Machine-learning estimates, not calculations

wurtzite gallium nitride, Be_Ga-Cl_i pair / ML-HSE06 (remark: shallow levels aren't counted) / E(0/+) - E_VBM 0.13 eV
θ-Al2O3 [C2/m], S on O's site next to Zn on Al's site / ML-estimated HSE06 (remark: shallow levels aren't counted) / E(0/+) - E_VBM 1.87 eV
monoclinic hafnium oxide [#14], I_O-Mn_Hf pair / estimated HSE06 (remark: shallow levels aren't counted) / E(2+/3+) - E_VBM 0.95 eV
zircon-type hafnium silicate, Sr_Hf-Ti_Hf pair / ML-estimated HSE06 (remark: shallow levels aren't counted) / E(0/+) - E_VBM 0.31 eV
wurtzite aluminum nitride [#186], Se_N-Sn_Al pair / ML-estimated HSE06 (remark: shallow levels aren't counted) / E(−/0) - E_VBM 5.35 eV
diamond cubic silicon, Bi_Si-Li_i pair / ML-predicted HSE06 (remark: shallow levels aren't counted) / E(0/+) - E_VBM 0.94 eV
B1 magnesium oxide, N_O-Li_i pair / estimated HSE06 (remark: shallow levels aren't counted) / E(2+/4+) - E_VBM 0.06 eV
hexagonal boron nitride, In_B-Ti_B pair / estimated HSE06 (remark: shallow levels aren't counted) / E(2−/−) - E_VBM 5.28 eV
4H-silicon carbide, Pt_C-C_i pair / ML-predicted HSE06 (remark: shallow levels aren't counted) / E(−/0) - E_VBM 2.39 eV
low quartz (silica), C_O-Li_i pair / surrogate HSE06 (remark: shallow levels aren't counted) / E(−/0) - E_VBM 4.35 eV
bixbyite In2O3 [Ia-3], P on In's site next to interstitial N / ML-estimated HSE06 (remark: shallow levels aren't counted) / E(+/3+) - E_VBM 1.28 eV
hexagonal La2O3 [P-3m1], B on La's site next to In on La's site / estimated HSE06 (remark: shallow levels aren't counted) / E(0/+) - E_VBM 0.78 eV
monoclinic gallium oxide, Cl_O-K_Ga pair / estimated HSE06 (remark: shallow levels aren't counted) / E(0/+) - E_VBM 1.21 eV
InGaZnO4 [P2/m], Nb on In's site next to interstitial Co, an ordered alloy / surrogate HSE06 (remark: shallow levels aren't counted) / E(4+/5+) - E_VBM 0.08 eV
HZO [#7], Mg_Hf-K_i pair, an ordered alloy / estimated HSE06 (remark: shallow levels aren't counted) / E(−/+) - E_VBM 0.94 eV
rhombohedral LaAlO3 [R-3c], P on O's site next to a vacancy of La / estimated HSE06 (remark: shallow levels aren't counted) / E(2+/4+) - E_VBM 1.09 eV
zinc-blende cadmium telluride [#216], Br_Te-Y_Cd pair / ML-predicted HSE06 (remark: shallow levels aren't counted) / E(0/2+) - E_VBM 1.36 eV
monoclinic zirconia [#14], Be_Zr-Cl_i pair / ML-estimated HSE06 (remark: shallow levels aren't counted) / E(2−/−) - E_VBM 2.98 eV
rutile titanium dioxide, La_Ti-Sn_Ti pair / estimated HSE06 (remark: shallow levels aren't counted) / E(−/0) - E_VBM 0.5 eV
zinc-blende SiGe, As_Ge-C_Si pair, an ordered alloy / surrogate HSE06 (remark: shallow levels aren't counted) / E(0/+) - E_VBM 0.71 eV
α-quartz germanium dioxide, Be_Ge-Va_Ge pair / surrogate HSE06 (remark: shallow levels aren't counted) / E(2−/−) - E_VBM 3.28 eV
zincite (zinc oxide), Y_Zn-Zn_i pair / estimated HSE06 (remark: shallow levels aren't counted) / E(+/2+) - E_VBM 2.21 eV
carbon [#227], H_i-Mn_i pair / estimated HSE06 (remark: shallow levels aren't counted) / E(0/+) - E_VBM 3.32 eV
molybdenite (molybdenum disulfide) [#194], Mg_Mo-H_i pair / estimated HSE06 (remark: shallow levels aren't counted) / E(2−/−) - E_VBM 1 eV